Rough figures, taken from calculations and perturbed at random

approximate HSE gives a vacant N site paired with a B-on-N antisite (VN–BN) in h-boron nitride (remark: B_N–v_N(-1) has rearranged away from the named sites) a transition level above valence band (0/-1) of 3.72 eV. approximate HSE predicts that H in an interstitial position paired with C on the O site (Hᵢ–C_O) in alpha-aluminum(III) oxide (remark: the host may rearrange around C_O–H_i(-3)) has a binding energy (positive if they attract) (C_O(-2) + H_i(-1) → C_O–H_i(-3)) of -0.26 eV. approximate HSE gives Zn on Si's site next to interstitial O in diamond cubic Si (space group Fd-3m) a binding energy (positive if they attract) (between neutral defects) of 1.22 eV. approximate HSE predicts that F on O's site next to Si on Hf's site in HfO2 (space group Pca21) has a binding energy (positive if they attract) (Fermi level at the host's own trapped hole's level) of -0.16 eV. approximate HSE gives a vacant Mg site paired with Al on the Mg site (VMg–AlMg) in magnesium monoxide a binding energy (positive if they attract) (Fermi level at the valence band's top) of 0.29 eV. approximate HSE predicts that Ge on the La site paired with F on the O site (GeLa–FO) in hexagonal lanthanum sesquioxide (space group P3̄m1) has a binding energy (positive if they attract) (F_O(+1) + Ge_La(+1) → F_O–Ge_La(+2)) of 0.06 eV. approximate HSE predicts that O in an interstitial position paired with O in an interstitial position (Oᵢ–Oᵢ) in β-trisilicon tetranitride (remark: O_i–O_i(-4) may not be converged; O_i–O_i can rearrange into a lower defect) has a transition level above valence band (-2/-4) of 3.97 eV. approximate HSE predicts that Hf on the Ga site paired with Be on the Ga site (HfGa–BeGa) in monoclinic gallium sesquioxide has a transition level above valence band (+1/0) of 1.25 eV. approximate HSE predicts that F on O's site next to Y on Zr's site in HfZrO4 (space group Pc) (an ordered alloy) has a transition level below conduction band (0/-2) of -0.02 eV. approximate HSE predicts that Sn at a substitutional site paired with Mg at a substitutional site (SnC–MgC) in carbon (space group Fd3̄m) has a binding energy (positive if they attract) (Mg_C(+1) + Sn_C(0) → Mg_C–Sn_C(+1)) of 4.63 eV. approximate r²SCAN gives Ni interstitial migration in 4H-carborundum (space group P6₃mc) (neutral charge state) a migration barrier (within the (0 0 1) plane) of 1.54 eV. approximate HSE gives Te on the P site paired with Cd on the Ga site (TeP–CdGa) in gallium monophosphide a binding energy (positive if they attract) (Cd_Ga(-1) + Te_P(+1) → Cd_Ga–Te_P(0)) of 0.18 eV.